Predictions of a model fitted to DFT

We ran ML-r²SCAN on the (11-20) surface of RbSnP (space group P63mc) and found that its ionization energy is 2.9 eV.
We ran ML-r2SCAN+rVV10 on the (001) Hg1 I1 Sb1 Zn1 surface (space group Pmma) and found that its ionization energy is 5.4 eV.
When the (0001) ordered Mg0.5Hg0.5S surface (space group R-3m) is calculated with ML-r²SCAN, the ionization energy is 6.2 eV.
We ran ML-r²SCAN on the (100) Na1 P1 Zn1 surface (space group Pnma) and found that its ionization energy is 2.3 eV.
We ran ML-r2SCAN+rVV10 on the (0001) O6 Ru1 Te1 Zn1 surface (space group P312) and found that its ionization energy is 6.3 eV.
We ran ML-r²SCAN on the (11-22) Ga1 O3 Y1 surface (space group P63cm) and found that its ionization energy is 6.0 eV.
We ran ML-r²SCAN on the (010) ordered Hg0.0625Zn0.9375O surface (space group Cm) and found that its ionization energy is 6.0 eV.
We ran ML-r2SCAN+rVV10 on the (10-14) Se2 Sr3 Te1 surface (space group P-3m1) and found that its ionization energy is 4.5 eV.